Machine-learning estimates, not calculations

At the ML-HSE06 level, diffusion of carbon-site lutetium via carbon vacancies in 3C-silicon carbide (F-43m) (charge state -1) shows a migration barrier of 5.18 eV.

According to ML-predicted HSE06, Re_i migration in gallium phosphide (charge state +1) has a migration barrier of 1.27 eV.

At the surrogate r2SCAN level, S_i migration in θ-alumina (C2/m) (charge state +2) shows a migration barrier of 0.75 eV.

At the estimated r2SCAN level, Mn_i migration in bixbyite yttrium oxide (Ia-3) (charge state +4) shows a migration barrier of 1.72 eV.